Estimates, from a fitted model

Each compound, then its ML-estimated bulk modulus [GPa]
As6N5 | 38.9
zinc phosphide (ZnP) | 80
mercury nitride (Hg3N2) | 59
Ge4P15 | 42.6
hafnium nickel aluminum sulfide (HfNi5Al2S10) | 90
Cs3MoSe3BrO | 13.1
Y2Ba3Sn6O18 | 162
Sr(BrO3)2 | 31.9
tantalum indium sulfide (Ta4InS8) | 78
rubidium potassium chloride (Rb0.96K0.04Cl) | 16.5
intermetallic YTa | 85
titanium aluminum rhodium carbide (Ti3Al0.95Rh0.15C1.8) | 168
Mn2O | 117
K4Lu3Al3Se2S9 | 30.6
strontium bismuth oxide (SrBi2O4) | 26.5
Pr2Ti2O7 | 169
Ca1.5Ba0.5Si5N8 | 161
gold indium iodide (Au0.6In0.4I) | 19.5
Lu3CI9Br | 16.0
Rb0.5Na1.5MgGe2O6 | 65
PO3 | 23.3
Ir0.13Rh0.87 | 279
iron titanium nitride (Fe3Ti3N) | 201
Zr3Ge1.4Si0.6 | 128